Estimates, from a fitted model

In Sm0.4Gd1.6CBr2 the ML-estimated fundamental gap is 0.58 eV at room temperature.
In SrBNSe the ML-estimated coefficient of thermal conductivity is 2.55 W/(m K) at room temperature.
In rubidium phosphide (Rb3P) (No. 194) the ML-estimated lattice constant c is 0.980 nm at room temperature.
In NiDyAs the ML-estimated atomic volume Ω is 18.43 Å³ per atom at room temperature.
In In12Rh4Ca the ML-estimated hardness is 3.74 GPa at room temperature.
In SiTiO4 (I41/a) the ML-estimated compression modulus is 218 GPa at room temperature.
In SeSi6 the ML-estimated formation energy is -0.10 eV per atom at room temperature.
In Co2Ga9 the ML-estimated coefficient of linear thermal expansion is 15 ×10⁻⁶ K⁻¹ at room temperature.